Within an ML model of a dielectric-dependent hybrid + SOC, the BaSnO3/KTaO3 heterojunction, strained to LaScO3 (001) (remark: this method failed a lab check) is found to have a conduction band offset ΔEc (positive if lower in BaSnO3) of 0.57 eV.

Within ML-r2SCAN+rVV10 with HSE06 band edges, tetragonal Pd4Se(001) on a monoclinic BiVO4(11-1) substrate (remark: this method failed a lab check) is found to have an n-type Schottky barrier height of 0.97 eV.

Within ML-r²SCAN, K5CaBiMo4O18 in Pc is found to have an estimated band-gap energy of 2.68 eV.

BeCr/ZrO2 was studied in ML-r²SCAN (remark: a learned potential made the glass), where its W_sep (unrelaxed) equals 3.10 J/m^2.